{"compound": "hexagonal LiNbO2 (lithium niobite)", "space_group": "P63/mmc, hexagonal", "system": "point defect V(O)", "method": "ML-DD-RSH-CAM", "remark": "further charges may be stable", "(0/−) thermodynamic transition level above the valence band edge [eV]": 1.86}
{"compound": "orthorhombic InZrTaN4", "space_group": "Pnma, orthorhombic", "system": "point defect N(In)", "method": "ML-HSE06 hybrid DFT", "remark": "further charges may be stable", "(0/−) thermodynamic transition level above the valence band edge [eV]": 1.37}
{"compound": "LaS on Si(111)", "method": "ML-r2SCAN meta-GGA", "interface energy per unit area [J/m^2]": 0.82}
{"compound": "hexagonal Zr (zirconium)", "space_group": "P63/mmc, hexagonal", "system": "selenium dissolved at low concentration", "method": "ML-r2SCAN meta-GGA", "solution enthalpy referenced to the pure solute element [eV]": -1.16}
{"compound": "tetragonal SmTc2Si2(105) surface", "space_group": "I4/mmm, tetragonal", "method": "ML-r2SCAN meta-GGA", "electron work function [eV]": 3.71}
{"compound": "Fe3Pt on an a-HfSiO4 substrate", "method": "ML-r2SCAN meta-GGA", "remark": "a learned potential made the glass", "unrelaxed work of separation [J/m^2]": 1.23}
{"compound": "tetragonal Nb5CuNi2Pt2", "space_group": "P4/mmm, tetragonal", "method": "ML-r2SCAN meta-GGA", "room-temperature resistivity [micro-ohm cm]": 22.8}
{"compound": "ErAu on SiGe (110)", "method": "ML-r2SCAN with HSE06 band edges", "remark": "this method failed a lab check; 4f levels left out", "E_c − E_F at the interface [eV]": 0.60}
{"compound": "Rb3Lu(BO3)2", "space_group": "P-3m1", "method": "ML-r2SCAN meta-GGA", "ε(0)": 8.1}
{"compound": "hexagonal Y4MgN3(10-10) surface", "space_group": "P63/mmc, hexagonal", "method": "ML-r2SCAN meta-GGA", "electron work function [eV]": 2.71}
{"compound": "monoclinic BaBi2B4S10", "space_group": "P21/c, monoclinic", "system": "point defect Cl(S)", "method": "ML-HSE06 hybrid DFT", "remark": "further charges may be stable", "(+/0) thermodynamic transition level above the valence band edge [eV]": 2.22}
{"compound": "triclinic Se8H22Cl8NiO10", "space_group": "P-1, triclinic", "method": "ML-r2SCAN+rVV10", "E_form [eV per atom]": -0.76}
{"compound": "Ag4CrSn3Te8", "space_group": "R-3m", "method": "ML-r2SCAN meta-GGA", "E_form [eV per atom]": -0.20}
{"compound": "cubic BeSe (beryllium selenide)", "space_group": "F-43m, cubic", "system": "point defect Cl(Se)", "method": "ML-HSE06 hybrid DFT", "remark": "further charges may be stable", "(0/−) thermodynamic transition level above the valence band edge [eV]": 3.55}
{"compound": "(Ca,Cs)O_x-inserted amorphous SiO2/HfO2 at a cation dose of 3.6×10¹⁴ cm⁻² (50% Ca, 50% Cs)", "method": "ML-r2SCAN meta-GGA", "remark": "a learned potential made the glass; this method failed a lab check; the HfO2 is largely crystalline", "threshold voltage shift [V]": -1.590}
{"compound": "monoclinic Hf2Al3Fe2RhO13(100) surface", "space_group": "P2, monoclinic", "system": "from the bulk band edges", "method": "ML-HSE06 hybrid DFT", "E_vac − E_VBM [eV]": 6.77}
{"compound": "63SiO2–24Al2O3–13Y2O3 glass (mol%)", "method": "an ML model of a learned potential", "density (d) [g/cm^3]": 3.02}
{"compound": "cubic HfGe3O", "space_group": "Pm-3m, cubic", "method": "ML-r2SCAN meta-GGA", "bare plasma frequency ω_pl [eV]": 4.25}
{"compound": "Mo2Mg(PO4)2", "space_group": "P1", "system": "at 300 K", "method": "ML-r2SCAN meta-GGA", "κ_L (isotopically pure) [W m⁻¹ K⁻¹]": 7.2}
{"compound": "monoclinic SbXe2F9", "space_group": "Cc, monoclinic", "method": "ML-r2SCAN+rVV10", "estimated bandgap energy [eV]": 3.13}
{"compound": "crystalline Ta3YN4 on an a-HfO2 substrate", "method": "ML-r2SCAN meta-GGA", "remark": "a learned potential made the glass", "unrelaxed work of separation [J/m^2]": 1.83}
{"compound": "hexagonal Ho6PdBi2(11-21) surface", "space_group": "P-62m, hexagonal", "method": "an ML model of the study of adsorption in HSE06 (starting from r2SCAN's structures)", "O adsorption energy (HSE06) [eV]": -3.80}
{"compound": "C14H28P2O4", "space_group": "P-1", "method": "ML-HSE06 hybrid DFT", "estimated bandgap energy [eV]": 6.21}
{"compound": "Ge/MgSe0.375S0.625 heterojunction (substrate: Ge(001))", "method": "ML-HSE06 + SOC", "remark": "this method failed a lab check", "conduction band discontinuity ΔE_c (positive if higher in the second layer) [eV]": 0.42}
{"compound": "Ru (0001)/1L-WSSe (Se side down)", "method": "ML-r2SCAN+rVV10 with HSE06 band edges", "remark": "this method failed a lab check", "E_c − E_F at the interface [eV]": 0.98}
{"compound": "66BaO–34GeO2 glass (mol%)", "method": "ML-r2SCAN with HSE06's shift", "remark": "a learned potential made the glass; this method failed a lab check", "estimated Tauc gap energy E_T [eV]": 4.50}
{"compound": "47.9SrO–45.7SiO2–6.4Al2O3 glass (mol%)", "method": "an ML model of a learned potential", "density (d) [g/cm^3]": 3.48}
{"compound": "hexagonal S10H13BrTa2O4", "space_group": "P-62c, hexagonal", "method": "ML-r2SCAN+rVV10", "E_form [eV per atom]": -0.78}
{"compound": "CaPtO3", "space_group": "Pna21", "system": "(201) surface", "method": "ML-r2SCAN meta-GGA", "surface energy [J/m^2]": 1.60}
{"compound": "VSb2F8", "space_group": "C2/c", "method": "ML-HSE06, on the structure from r2SCAN+U", "optical permittivity ε_opt": 2.54}
{"compound": "Rb2CaGeF8", "space_group": "Cc", "system": "F vacancy", "method": "ML-DD-RSH-CAM", "remark": "further charges may be stable", "(+/0) thermodynamic transition level above the valence band edge [eV]": 8.72}
{"compound": "monoclinic SnH10C2BrN2", "space_group": "C2/m, monoclinic", "method": "ML-r2SCAN+rVV10", "shear elastic modulus [GPa]": 6.0}